Estimated by a model fitted to DFT

{"compound": "Fd-3m LaPt2(100) on I4/mcm Mo2B(001)", "method": "ML-estimated r2SCAN+rVV10", "interface separation energy [J/m²]": 3.71}
{"compound": "cubic HfC(100)/tetragonal BaS₃(100) stack", "method": "ML-estimated r2SCAN+rVV10", "remark": "this method failed a lab check: work of separation", "interface separation energy [J/m²]": 1.25}
{"compound": "cubic YPd₃(100)/B1 LiF(100) stack", "method": "ML-estimated r2SCAN+rVV10", "remark": "this method failed a lab check: work of separation", "interface separation energy [J/m²]": 0.79}
{"compound": "cubic ScPt₃(111)/hexagonal ScB₂(0001) stack", "method": "ML-estimated r2SCAN+rVV10", "interface separation energy [J/m²]": 4.98}
{"compound": "orthorhombic ZrPtGe(001)/rhombohedral RbLaS₂(101̄4) stack", "method": "ML-estimated r2SCAN+rVV10", "remark": "this method failed a lab check: work of separation", "interface separation energy [J/m²]": 0.96}
{"compound": "P42/mnm IrO2(110) on Pmmn CrSBr(001)", "method": "ML-estimated r2SCAN+rVV10", "remark": "this method failed a lab check: work of separation", "interface separation energy [J/m²]": 0.34}
{"compound": "MgCu2-type NdPt₂(111)/tetragonal MnIr(112) stack", "method": "ML-estimated r2SCAN+rVV10", "interface separation energy [J/m²]": 3.61}
{"compound": "TiAl3-type NbGa₃(001)/t-ZrO₂(101) stack", "method": "ML-estimated r2SCAN+rVV10", "remark": "this method failed a lab check: work of separation", "interface separation energy [J/m²]": 0.97}
{"compound": "P-31m Ta2N(10-10) on R-3 BaSnF6(01-12)", "method": "ML-estimated r2SCAN+rVV10", "remark": "this method failed a lab check: work of separation", "interface separation energy [J/m²]": 1.76}
{"compound": "hexagonal Pt₂B(101̄0)/full-Heusler Co₂FeAl(110) stack", "method": "ML-estimated r2SCAN+rVV10", "interface separation energy [J/m²]": 4.01}
{"compound": "delafossite PtCoO₂(112̄0)/trigonal SrZn₂As₂(101̄1) stack", "method": "ML-estimated r2SCAN+rVV10", "remark": "this method failed a lab check: work of separation", "interface separation energy [J/m²]": 1.64}
{"compound": "P-3m1 BaMg2Sb2(0001) on C2/m HgCdO2(11-1)", "method": "ML-estimated r2SCAN+rVV10", "interface separation energy [J/m²]": 1.18}
{"compound": "hexagonal TaB₂(0001)/AlB2-type YbSi₂(112̄0) stack", "method": "ML-estimated r2SCAN+rVV10", "interface separation energy [J/m²]": 3.44}
{"compound": "L12 NbRh₃(110)/MgCu2-type NdPt₂(110) stack", "method": "ML-estimated r2SCAN+rVV10", "interface separation energy [J/m²]": 4.37}
{"compound": "MgCu2-type YNi₂(110)/rhombohedral B(112̄0) stack", "method": "ML-estimated r2SCAN+rVV10", "remark": "this method failed a lab check: work of separation", "interface separation energy [J/m²]": 4.73}
{"compound": "Cmmm Nb5B6(010) on P63/mmc AuSn(10-11)", "method": "ML-estimated r2SCAN+rVV10", "interface separation energy [J/m²]": 3.25}